# Values estimated by a neural network for possibly hypothetical materials

With ML-HSE06, we obtain for La3MoO7 (space group P21/m) an electronic permittivity of 4.59.
Calculations on a vacancy on the Y sublattice (VY) in GdYAl2O6 (space group Pmn21) with ML-HSE06 (remark: further charges may be stable) yield a transition level above valence band (+1/0) of 0.96 eV.
With ML-r²SCAN+rVV10, we obtain for amorphous Te9Se82Sb9 (remark: a learned potential made the glass) a formation energy of 0.05 eV/atom.
With ML-PBEsol, we obtain for the (11-20) facet of F2AlC (space group P63/mmc) a surface energy of 0.56 J/m².
With ML-r²SCAN+rVV10, we obtain for a CoB(001)/AgCd2GaS4(010) stack (remark: this method failed a lab check) a work of separation of 1.47 J/m².
With ML-r²SCAN+rVV10 with HSE06 band edges, we obtain for Sb(0001) on KBr(001) (rock salt structure) an electron barrier of 3.12 eV.
With ML-r²SCAN and r²SCAN+rVV10, we obtain for CsTl(SeH)2 (space group I4/m) a static permittivity of 15.3.
With ML-r²SCAN+rVV10, we obtain for AlH8Ag (space group I-42m) a mean lattice thermal conductivity with one isotope of each element at 300 K by the Boltzmann equation in r2SCAN of 2.40 W/(m K).